Neural-network predictions.

When an amorphous Ba$_{0.6}$Al$_{0.4}$O$_{1.54}$Si$_{0.17}$ gate dielectric on GaN is calculated with ML-r2SCAN with hybrid band edges (remark: a learned potential made the glass; this method failed a lab check), the conduction band offset (barrier for electrons) is 1.96 eV.
When an amorphous Zr$_{0.8}$Al$_{0.2}$O$_{1.9}$ gate dielectric on Si is calculated with ML-r2SCAN with hybrid band edges (remark: a learned potential made the glass; this method failed a lab check), the conduction band offset (barrier for electrons) is 1.21 eV.